crystal	space group	theory	shear modulus G [GPa]
TaPtTe3	#14	ML-r²SCAN+rVV10	19.1
Mo2ZnGa7	#63	ML-r2SCAN	73